# Surrogate-model predictions (not first-principles results)

When Si–Ge–O–N glass (37.7 at.% Si, 2.8 at.% Ge, 16 at.% O and 43.4 at.% N) is calculated with ML-r2SCAN with HSE06's shift (remark: a learned potential made the glass; this method failed a lab check), the predicted optical band gap (Tauc) is 4.50 eV.
When Si–Ti–Al–O–N glass (29.2 at.% Si, 6 at.% Ti, 4.8 at.% Al, 24.6 at.% O and 35.4 at.% N) is calculated with ML-r2SCAN with HSE06's shift (remark: a learned potential made the glass; this method failed a lab check), the predicted optical band gap (Tauc) is 3.47 eV.
We ran ML-r2SCAN with HSE06's shift on Ba–Zr–Si–O glass (26.1 at.% Ba, 11.8 at.% Zr, 4.2 at.% Si and 58 at.% O) (remark: a learned potential made the glass; this method failed a lab check) and found that its predicted optical band gap (Tauc) is 4.83 eV.
We ran ML-r2SCAN with HSE06's shift on Al–Si–O–N glass (36.1 at.% Al, 4.9 at.% Si, 49 at.% O and 10 at.% N) (remark: a learned potential made the glass; this method failed a lab check) and found that its predicted optical band gap (Tauc) is 5.13 eV.